Estimates, from a fitted model

# ML-estimated heat of formation [eV/atom]; ML-estimated average volume per atom [Å³]
Sr2CoCrO6: -2.37 12.12
Cs2KGdCl6: -2.48 34.5
SrP₂O₄: -2.59 15.22
CePb2Cl11: -1.39 30.3
NaTc₂ICl₂O₁₂: -0.88 16.49
HoZn₁₁: -0.23 15.78
AgHPtF₆: -1.46 13.09
HfAl₀.₄₁Zn₂.₅₉: -0.34 16.27
SmCo0.85Fe0.15O2.982: -2.62 10.90
ErSBr: -2.29 28.2
Na₃InF₆: -2.94 13.57
Mn₂S₃: -0.80 18.48
Bi₂Te₂.₄S₀.₆: -0.20 32.2
Ti₄In: -0.16 17.93
PrO₆: -1.20 14.87
RbHCl2: -1.54 26.1
NO31Sb12: -1.40 12.68
Sm2Sr2Zr2O9: -3.69 14.50
Na3Sr2Sn2H9F20: -2.42 12.08
Rb₄PbF₆: -2.68 22.1
W₈N: -0.04 14.47
TeP₂: -0.05 24.8
BiOBr0.35Cl0.65 (Pnma): -1.31 19.47
KFO₄ (Pnma, No. 62): -0.97 15.52